Rough figures, taken from calculations and perturbed at random

θ-Al2O3, Al-vacancy-assisted migration of Al-site Mg, q = -4
functional: approximate r2SCAN meta-GGA
migration barrier along [0 1 0]: 2.74 eV

rutile GeO2, Ge-vacancy-assisted migration of Ge-site In, q = -5
functional: approximate HSE06 hybrid DFT
remark: The guest and the vacancy have formal charges of one sign, so they may repel, and be kept together only by the definition
migration barrier along [1 -1 0]: 3.41 eV

wurtzite GaN, Co hopping between interstitial positions, q = +2, unpaired electrons: 3
functional: approximate r2SCAN meta-GGA
migration barrier within the (0 0 1) plane: 1.16 eV

4H-SiC, H hopping between interstitial positions, q = -1
functional: approximate r2SCAN meta-GGA
migration barrier within the (0 0 1) plane: 2.76 eV